Machine-learning estimates, not calculations

compound & functional & remark & work of separation [J/m²] \\
\hline
I4/mcm Cr5B3(001) on Pm-3n Nb3Te(100) & ML-predicted r2SCAN+rVV10 & - & 4.99 \\
film of WB(112) (I4$_{1}$/amd) on InTe(100) (Fm$\bar{3}$m) & ML-predicted r2SCAN+rVV10 & - & 1.45 \\
film of MgAg(100) (Pm$\bar{3}$m) on Ba$_{3}$GeO(010) (Pnma) & ML-predicted r2SCAN+rVV10 & this method failed a lab check: work of separation & 0.94 \\
film of MnGa(001) (P4/mmm) on OsP$_{2}$(101) (Pnnm) & ML-predicted r2SCAN+rVV10 & this method failed a lab check: work of separation & 3.44 \\
film of CoAl(110) (Pm$\bar{3}$m) on MgI$_{2}$(0001) (P$\bar{3}$m1) & ML-predicted r2SCAN+rVV10 & this method failed a lab check: work of separation & 0.21 \\
Im-3m Fe(110) on Ia-3 In2O3(110) & ML-predicted r2SCAN+rVV10 & this method failed a lab check: work of separation & 2.25 \\
film of PtTe(0001) (R$\bar{3}$m) on CrB(111) (Cmcm) & ML-predicted r2SCAN+rVV10 & - & 1.33 \\
P-43m Cu3VS4(110) on I-42d CuInS2(110) & ML-predicted r2SCAN+rVV10 & - & 0.79 \\
film of NbAu$_{2}$(10$\bar{1}$0) (P6/mmm) on SiC$_{2}$N$_{4}$(111) (Pn$\bar{3}$m) & ML-predicted r2SCAN+rVV10 & this method failed a lab check: work of separation & 2.05 \\
film of K(110) (Im$\bar{3}$m) on TaN(100) (Fm$\bar{3}$m) & ML-predicted r2SCAN+rVV10 & - & 0.52 \\
K(110) on Ti-ended Ti2GaC(0001) (211 MAX structure) & ML-predicted r2SCAN+rVV10 & this method has passed no lab check, and failed one on pairs that react & 0.89 \\
film of Bi$_{2}$Te$_{2}$S(0001) (R$\bar{3}$m) on NaAlF$_{4}$(010) (Cmcm) & ML-predicted r2SCAN+rVV10 & - & 0.21 \\
CoAl(110)/Ti-terminated Ti$_{2}$AlN(0001) (211 MAX type) interface & ML-predicted r2SCAN+rVV10 & this method has passed no lab check, and failed one on pairs that react & 5.04 \\
Pm-3m YAg(110) on C2/c NdNbO4(010) & ML-predicted r2SCAN+rVV10 & this method failed a lab check: work of separation & 1.68 \\
film of Pd$_{4}$S(100) (P$\bar{4}$2$_{1}$c) on Cu$_{3}$VS$_{4}$(110) (P$\bar{4}$3m) & ML-predicted r2SCAN+rVV10 & this method failed a lab check: work of separation & 1.77 \\
film of W(110) (Im$\bar{3}$m) on Nd$_{2}$O$_{2}$Se(0001) (P$\bar{3}$m1) & ML-predicted r2SCAN+rVV10 & this method failed a lab check: work of separation & 1.72 \\
film of RuO$_{2}$(110) (P4$_{2}$/mnm) on PaAs(100) (Fm$\bar{3}$m) & ML-predicted r2SCAN+rVV10 & - & 4.11 \\
film of YB$_{2}$(10$\bar{1}$1) (P6/mmm) on CoGa(110) (Pm$\bar{3}$m) & ML-predicted r2SCAN+rVV10 & - & 2.58 \\
film of SiTe$_{2}$(0001) (P$\bar{3}$m1) on BaSe(100) (Fm$\bar{3}$m) & ML-predicted r2SCAN+rVV10 & this method failed a lab check: work of separation & 0.44 \\
film of CuSe$_{2}$(010) (Pnnm) on GaN(10$\bar{1}$0) (P6$_{3}$mc) & ML-predicted r2SCAN+rVV10 & this method failed a lab check: work of separation & 1.14 \\
film of Nb(110) (Im$\bar{3}$m) on TmMg(100) (Pm$\bar{3}$m) & ML-predicted r2SCAN+rVV10 & - & 2.88 \\
La(001)/SiO$_{2}$(100) (rutile structure) interface & ML-predicted r2SCAN+rVV10 & this method failed a lab check: a work of adhesion's change between two substrates & 0.81 \\
film of LiTl(100) (Pm$\bar{3}$m) on C(0001) (P6$_{3}$/mmc) & ML-predicted r2SCAN+rVV10 & - & 0.75 \\
film of PdTe$_{2}$(0001) (P$\bar{3}$m1) on Na$_{3}$Sb(10$\bar{1}$0) (P6$_{3}$/mmc) & ML-predicted r2SCAN+rVV10 & this method failed a lab check: work of separation & 0.53 \\
Fm-3m Pd(110) on P63/mmc La(0001) & ML-predicted r2SCAN+rVV10 & - & 4.42 \\
I4/mmm In(001) on P63/mcm Ti5Si3(10-10) & ML-predicted r2SCAN+rVV10 & - & 2.64 \\
Zn(0001)/V$_{2}$C(110) (ζ-Fe2N type) interface & ML-predicted r2SCAN+rVV10 & this method has passed no lab check, and failed one on pairs that react & 3.14 \\
film of CuS(0001) (P6$_{3}$/mmc) on HoRh(110) (Pm$\bar{3}$m) & ML-predicted r2SCAN+rVV10 & - & 3.33 \\
film of Ba$_{2}$ZnBi$_{2}$(110) (Ibam) on Ba$_{2}$NF(0001) (R$\bar{3}$m) & ML-predicted r2SCAN+rVV10 & - & 0.66 \\
Cmce CoGe2(110) on F-43m AlAs(110) & ML-predicted r2SCAN+rVV10 & this method failed a lab check: work of separation & 1.46 \\
film of MoC(10$\bar{1}$0) (P$\bar{6}$m2) on CaPtO$_{3}$(011) (Cmcm) & ML-predicted r2SCAN+rVV10 & this method failed a lab check: work of separation & 2.63 \\
film of Ta$_{2}$Si(211) (I4/mcm) on InGaSb$_{2}$(100) (P$\bar{4}$m2) [zincblende (110)] & ML-predicted r2SCAN+rVV10 & this method failed a lab check: work of separation & 1.97 \\